Machine-learning estimates, not calculations

ML-HSE06 predicts that La(Hf)-F(i) in monoclinic HfO2 in P2_1/c has a binding energy for La(Hf)^{0} + F(i)^{+} → (La(Hf)–F(i))^{+} (positive if bound) of 1.68 eV.
ML-HSE06 predicts that C(i)-Fe(i) in wurtzite GaN in P6_3mc has a binding energy for C(i)^{+} + Fe(i)^{+} → (C(i)–Fe(i))^{2+} (positive if bound) of 0.7 eV.